Learned estimates of DFT results for real and hypothetical materials (not first-principles results):

## MgScReN4 (magnesium scandium rhenium nitride) (#62)
ML-r²SCAN results
electronic permittivity by r2SCAN: 6.37

## Pb2ZrTiO6 (PZT 50/50) (#87)
ML-HSE results
predicted band gap: 3.50 eV